Compound  Space group  Method  CBM effective mass [m₀]
BiScP₂O₈  P3̄m1  ML-r2SCAN meta-GGA  1.03
PbK₃Fr₃Cl₁₀  P1̄  ML-r2SCAN+rVV10  1.65
CeTlTe₂  R3̄m  ML-r2SCAN+rVV10  15.2
PdCdSi₂O₆  C2/m  ML-r2SCAN meta-GGA  3.6
C₁₂H₁₆O₆  P1̄  ML-r2SCAN meta-GGA  5.5
Ba₄Sb₂S  Pbam  ML-HSE06 with spin-orbit coupling where it matters, over all directions  0.40
CoH₁₉C₁₅F₁₅  Immm  ML-r2SCAN+rVV10  21.0
H₃AgSr₂F₈  P3̄m1  ML-r2SCAN meta-GGA  0.68
H₅BNCl  Cmc2₁  ML-r2SCAN+rVV10  0.87
CH₁₀Br₃MnNO₂  P2₁/c  ML-r2SCAN+U+rVV10  0.65
AgLi2AsS4  P-1  ML-r2SCAN meta-GGA  1.01
Ga₂Cr₃Ca₆Ba₄As₅O₃₀  R3̄m  ML-r2SCAN+U  1.88
Mg4ZnO5  Cmcm  ML-r2SCAN meta-GGA  0.36
CrCdF₆  R3̄  ML-r2SCAN+U  17.8
AgCu₄Ce₄Fr₃Te₁₂  C2/m  ML-r2SCAN+rVV10  21.9
V₃Bi₂Na₃O₁₂  C2/c  ML-r2SCAN meta-GGA  3.6
Al₃Ga₉O₁₇  R3m  ML-r2SCAN meta-GGA  0.41
RbSc(SeO4)2  P-3  ML-r2SCAN meta-GGA  1.73
Zn₂HgMg₂S₅  I4̄m2  ML-r2SCAN meta-GGA  0.244
K₃PaAs₂Ir₆Se₂₂  R32  ML-r2SCAN+rVV10  2.48
Ba₃Sb₄  Fdd2  ML-r2SCAN+rVV10  0.49
UNiBa₂O₆  Fmm2  ML-r2SCAN+U  27.2
GeZnRu₂O₇  P2₁/c  ML-r2SCAN meta-GGA  3.6
NiPtO3  R-3  ML-r2SCAN+U  2.66
NpTlH₂Cl₈  P1̄  ML-r2SCAN+rVV10  18.1
In₄MgBa₂Te₆Se₇  P2/c  ML-r2SCAN+rVV10  0.46
Rb3MnBr7  P4/mbm  ML-r2SCAN+U  2.75
RaVP₂O₈  P1̄  ML-r2SCAN+U  9.8
MnLi₂H₆  Fm3̄m  ML-r2SCAN meta-GGA  0.78
K₂TaO₆P  P2₁/c  ML-r2SCAN meta-GGA  3.0
Bi₁₀H₁₀CuN₆O₆  P1̄  ML-r2SCAN+rVV10  1.48
LiYH2Se  P1  ML-r2SCAN meta-GGA  0.65